ML estimates for materials that may not exist (not calculations):

crystal  functional  remark  result
V<sub>2</sub>C on top of ZnS(110)  ML-r2SCAN meta-GGA  -  interface energy 1.36 J/m²
La(111) deposited on LaAlO<sub>3</sub>(11−20) (rhombohedral perovskite type)  ML-r2SCAN+rVV10  this method failed a lab check  work of separation 1.63 J/m²
Ga<sub>2</sub>AsP(001) [zincblende (100)] covered by Fe(110)  ML-r2SCAN+rVV10  this method failed a lab check  work of separation 2.48 J/m²
(HfO<sub>2</sub>)<sub>0.703</sub>(ZrO<sub>2</sub>)<sub>0.198</sub>(Y<sub>2</sub>O<sub>3</sub>)<sub>0.099</sub> glass  ML-r2SCAN+rVV10  a learned potential made the glass  formation energy -3.76 eV/atom